Formula	Method	Remark	Electron barrier [eV]
ML Bi2Se3/As(0001)	ML-r2SCAN+rVV10 with HSE06 band edges	this method failed a lab check	-0.67
ML α-In2Se3 (octahedral In down)/Ni(111)	ML-r2SCAN+rVV10 with HSE06 band edges	this method failed a lab check	-0.32
ML Bi2Te3/Y(0001)	ML-r2SCAN+rVV10 with HSE06 band edges	this method failed a lab check	-0.68
monolayer ZrSe2 on ZrC(100)	ML-r2SCAN+rVV10 with HSE06 band edges	this method failed a lab check	0.20
ML BiOI/Ta(111)	ML-r2SCAN+rVV10 with HSE06 band edges	this method failed a lab check	-0.69
ML GaTe/ZrC(100)	ML-r2SCAN+rVV10 with HSE06 band edges	this method failed a lab check	0.49
ML SnSe2/NiTe2	ML-r2SCAN+rVV10 with HSE06 band edges	this method failed a lab check	0.16
ML SnS/Td-MoTe2	ML-r2SCAN+rVV10 with HSE06 band edges	this method failed a lab check	1.62